Approximate values: calculated results with some random noise added.

Approximate DFT-r2SCAN puts the transition level above valence band (-4/-5) for the Ta–Ga complex (Ta_Hf–Ga_Hf) in ordered Hf0.5Zr0.5O2 (Pc, No. 7, ordered arrangement of the alloy atoms) (remark: some electrons of Ga_Hf–Ta_Hf(-4) may be the host's own; some electrons of Ga_Hf–Ta_Hf(-5) may be the host's own; Ga_Hf–Ta_Hf(-5) may not be converged; the host may rearrange around Ga_Hf–Ta_Hf(-5); the host may rearrange around Ga_Hf–Ta_Hf(-4)) at about 4.55 eV.
In approximate DFT-r2SCAN, the transition level above valence band (+2/+1) associated with Ga on Al's site next to interstitial O in α-Al2O3 (R-3c) (remark: the host may rearrange around Ga_Al–O_i(+2)) is about -0.3 eV.
The approximate DFT-HSE06 prediction for the transition level above valence band (-1/-2) of a Cu-on-Ga substitution (Cu_Ga) in ZB gallium monoarsenide is about 0.33 eV.
Modelling the vacancy–N complex (V_S–N_S) in 2H-moly disulfide (remark: N_S–v_S(-2) has its parts in two layers; at or just beyond a band edge in HSE06) with approximate DFT-r2SCAN, one finds that the transition level above valence band (-1/-2) is about 1.01 eV.
For Ti on Zr's site in monoclinic ZrO2 (P21/c) (remark: the host may rearrange around Ti_Zr(+2)), the transition level above valence band (+2/+1) at the approximate DFT-HSE06 level of theory is 0.4 eV.
Modelling the Si–S complex (Si_Al–S_N) in wurtzite aluminium nitride (P6_3mc, No. 186) with approximate PBE0, one finds that the transition level above valence band (+2/+1) is about 4.55 eV.
Result for the H–C complex (H_i–C_O) in monoclinic zirconium(IV) oxide (P2_1/c, No. 14), approximate PBE0 level, transition level above valence band (+1/-1): about 2.81 eV.
Note that the approximate DFT-r2SCAN transition level above valence band (+3/+1) for the vacancy–Ge complex (V_N–Ge_Si) in β-trisilicon tetranitride is -0.46 eV.
The value we adopt for the approximate DFT-r2SCAN transition level above valence band (+4/+3) of the Y–N complex (Y_La–N_O) in A-lanthanum sesquioxide (remark: the host may rearrange around N_O–Y_La(+4); the host may rearrange around N_O–Y_La(+3)) is 0.90 eV.
We consider the vacancy–Ca complex (V_Y–Ca_Y) in bixbyite yttrium sesquioxide (remark: Ca_Y–v_Y(-4) may not be converged), for which the approximate DFT-r2SCAN transition level above valence band (-3/-4) is about 1.7 eV.
The predicted transition level above valence band (0/-2) for the Sc–Al complex (Sc_Hf–Al_Hf) in m-hafnium(IV) oxide (remark: the host may rearrange around Al_Hf–Sc_Hf(0)), using approximate PBE0, is about 1.83 eV.
Approximate PBE0 transition level above valence band (0/-1) for the Zr–Ca complex (Zr_Al–Ca_Al) in wurtzite aluminium nitride: 5.0 eV.
If approximate DFT-HSE06 is used for the Ga–C complex (Ga_In–C_O) in c-diindium trioxide (remark: C_O–Ga_In(+6) may not be converged), the resulting transition level above valence band (+6/+4) is 1.23 eV.
Property: transition level above valence band (+3/+1); system: the H–C complex (H_i–C_O) in o-hafnium(IV) oxide (Pca2_1, No. 29); approximate DFT-HSE06 value: about 2.6 eV.
